Calculated results with some random noise added

Task: estimate the approximate HSE06 result for S on O's site next to interstitial F in monoclinic HfO2 (space group P21/c) (remark: S_O–F_i(+6) can rearrange into a lower defect; S_O–F_i(+6) may not be converged; S_O–F_i(+5) can rearrange into a lower defect; the host may rearrange around S_O–F_i(+5); S_O–F_i(+5) may not be converged; S_O–F_i can rearrange into a lower defect).
Answer: ε(+6/+5) − E_V 0.82 eV

Q: What does approximate HSE06 give for substitutional Ti on the Mo sublattice in 2H-MoS2 (space group P63/mmc)?
A: The energy of the -1/-2 transition above the valence band top is 0.86 eV.